These notes report only estimates from a machine-learned model of what the named methods would give, not calculations or measurements. Some random noise has been added.

For the Vac$_{O}$–Ti$_{i}$ complex in zircon-type hafnium orthosilicate, we find the surrogate DFT-HSE06 binding energy (positive if they attract) (between neutral defects) to be 3.0 eV.
The binding energy (positive if they attract) (between neutral defects) that surrogate DFT-HSE06 assigns to a silicon–nickel defect pair ($\mathrm{Si_{In}}$–$\mathrm{Ni_{i}}$) in bixbyite indium sesquioxide (Ia$\bar{3}$) is 1.1 eV.
For the binding energy (positive if they attract) (between neutral defects) for a nickel interstitial defect adjacent to an aluminum interstitial defect (Ni$_{i}$–Al$_{i}$) in wurtzite GaN, the surrogate DFT-HSE06 value is 1.7 eV.
The surrogate DFT-HSE06 functional places the pair dissociation energy (energy needed to split the neutral pair into isolated neutral defects) for the nearest-neighbour pair of Mn at a site normally held by W and one W atom adsorbed on the sheet in WSe2 monolayer at about 2.31 eV.
The binding energy (positive if they attract) (between neutral defects) obtained with surrogate DFT-HSE06 for Bi on S's site next to interstitial H in 2H-MoS2 (P63/mmc) is 1.2 eV.
System: a Mn–Ta defect pair (Mn_Ga–Ta_i) in GaAs; functional: surrogate DFT-HSE06; Eb for neutral pair from neutral constituents (> 0 is attractive): about 1.86 eV.
The entry for the nitrogen-strontium pair (N_Te–Sr_Cd) in zinc-blende CdTe records the surrogate DFT-HSE06 E_b (isolated defects minus complex) for neutral defects as about 1.19 eV.
